Rough figures, taken from calculations and perturbed at random.

Turning to largely disordered IrLu deposited on a-Al2O3, interfacial oxygen 2 nm⁻² (remark: a learned potential made the glass), the approximate r2SCAN unrelaxed work of separation amounts to 4.41 J/m².
For Sb3Fe deposited on a-SiO2 (remark: a learned potential made the glass), approximate r2SCAN gives the unrelaxed work of separation as 0.69 J/m².
For largely disordered LuPt deposited on a-HfO2, interfacial oxygen 7 nm⁻² (remark: a learned potential made the glass), the unrelaxed work of separation at the approximate r2SCAN level of theory is about 4.0 J/m².
We consider monolayer MoSe2 on Ga(010), for which the approximate r²SCAN+rVV10 unrelaxed work of separation is 0.9 J/m².
The short answer is that the approximate r2SCAN unrelaxed work of separation for crystalline MoWC2 deposited on a-ZrO2, interfacial oxygen 4.5 nm⁻² (remark: a learned potential made the glass) is 2.66 J/m².
The approximate r2SCAN prediction for the unrelaxed work of separation of crystalline Ir3Ta deposited on a-Al2O3 (remark: a learned potential made the glass) is 2.26 J/m².
What does approximate r²SCAN+rVV10 give for the unrelaxed work of separation of 1L-MoSSe (S side down) on a Ru(10-11) electrode? 1.4 J/m².
The entry for 1L-PbI2 on a HfTe2 electrode records the approximate r²SCAN+rVV10 unrelaxed work of separation as 0.01 J/m².
At the approximate r2SCAN level, the unrelaxed work of separation for largely disordered Tl on amorphous HfSiO4 with 2 O/nm² between them (remark: a learned potential made the glass) is about 1.42 J/m².
Evaluating the unrelaxed work of separation for crystalline Ti3WN4 on amorphous ZrO2 with 4.5 O/nm² between them (remark: a learned potential made the glass) with approximate r2SCAN gives about 4.97 J/m².
The approximate r2SCAN data give the unrelaxed work of separation for OsZr on amorphous HfSiO4 (remark: a learned potential made the glass) as 2.2 J/m².
